Learned estimates of DFT results for possibly hypothetical materials:

glassy Al0.72S0.22Ge0.06
functional: ML-r2SCAN+rVV10
remark: a learned potential made the glass
modulus of elasticity in tension: 75 GPa

SrTe2 [Pa-3]
functional: ML-r²SCAN
formation energy from the elements: -1.3 eV atom⁻¹